NbW3In2C2 (space group P3m1, #156) by ML-r2SCAN → min. plasma freq. 2.46 eV
Y3GeB5O14 (space group P-1, #2), 300 K by ML-r2SCAN → phonon thermal diffusivity D_ph 2.44 mm²/s
AgMnBF6 (space group Imma) by ML-r2SCAN+U → gap to the next-higher conduction band in the same spin channel 1.70 eV
CuGaTeS (space group Cc, #9) by ML-r2SCAN → electron polaron mass 0.117 m₀